Surrogate-model predictions

monoclinic HfO2, H–Si defect pair (H_i–Si_O) by ML-HSE06 -> E_b (neutral defects, positive = bound) 3.45 eV